{"formula": "Ca₂MnNi₂", "sg": "No. 12", "xc": "ML-r2SCAN", "plasma energy ħω_p [eV]": 2.62}
{"formula": "CaMg₂Zn₆", "sg": "No. 191", "xc": "ML-r2SCAN", "plasma energy ħω_p [eV]": 6.55}
{"formula": "Ag₃Ca₈Pd₂RhSn₄", "sg": "No. 5", "xc": "ML-r2SCAN", "plasma energy ħω_p [eV]": 2.57}
{"formula": "Ag₄S₅Sb", "sg": "No. 121", "xc": "ML-r2SCAN+D4, from the Fermi surface", "average plasma frequency ω_p [eV]": 2.18}
{"formula": "OTi₂Zn", "sg": "No. 123", "xc": "ML-r2SCAN", "plasma energy ħω_p [eV]": 2.97}
{"formula": "Si₆Ta₅V₅", "sg": "No. 38", "xc": "ML-r2SCAN", "plasma energy ħω_p [eV]": 2.01}
{"formula": "Ti2ReCo", "sg": "Fm-3m", "xc": "ML-r2SCAN", "plasma energy ħω_p [eV]": 3.57}
{"formula": "PSe₃Zr₃", "sg": "No. 11", "xc": "ML-r2SCAN", "plasma energy ħω_p [eV]": 2.78}
{"formula": "Pd₂Yb", "sg": "No. 227", "xc": "ML-r2SCAN", "plasma energy ħω_p [eV]": 3.06}
{"formula": "Rh₆Si₄Y", "sg": "No. 187", "xc": "ML-r2SCAN", "plasma energy ħω_p [eV]": 3.17}
{"formula": "AlMo₆Nb₅", "sg": "No. 71", "xc": "ML-r2SCAN", "plasma energy ħω_p [eV]": 4.87}
{"formula": "Al₁₃Au₉La₄", "sg": "No. 187", "xc": "ML-r2SCAN", "plasma energy ħω_p [eV]": 3.50}
{"formula": "BiNb", "sg": "No. 62", "xc": "ML-r2SCAN", "plasma energy ħω_p [eV]": 2.61}
{"formula": "CoNi₃Rh₂", "sg": "No. 12", "xc": "ML-r2SCAN", "plasma energy ħω_p [eV]": 5.21}
{"formula": "La3Ni3Sb4", "sg": "I-43d", "xc": "ML-r2SCAN+rVV10", "plasma energy ħω_p [eV]": 1.82}
{"formula": "CdHfIn₂Pd₂Zn₂", "sg": "No. 115", "xc": "ML-r2SCAN", "plasma energy ħω_p [eV]": 4.83}
{"formula": "AuCrPt₃ThY₂", "sg": "No. 166", "xc": "ML-r2SCAN", "plasma energy ħω_p [eV]": 2.79}
{"formula": "LiNi₂S₂", "sg": "No. 139", "xc": "ML-r2SCAN", "plasma energy ħω_p [eV]": 2.98}
{"formula": "CFeNiY₂", "sg": "No. 123", "xc": "ML-r2SCAN", "plasma energy ħω_p [eV]": 3.02}
{"formula": "Al₃NbV₂", "sg": "No. 65", "xc": "ML-r2SCAN", "plasma energy ħω_p [eV]": 3.59}
{"formula": "Al₂PtTi", "sg": "No. 63", "xc": "ML-r2SCAN", "plasma energy ħω_p [eV]": 3.37}
{"formula": "La3RhPd", "sg": "R3m", "xc": "ML-r2SCAN", "plasma energy ħω_p [eV]": 2.65}
{"formula": "Ce₂FN", "sg": "No. 166", "xc": "ML-r2SCAN", "plasma energy ħω_p [eV]": 3.27}
{"formula": "Ag₃Ga", "sg": "No. 166", "xc": "ML-r2SCAN", "plasma energy ħω_p [eV]": 7.81}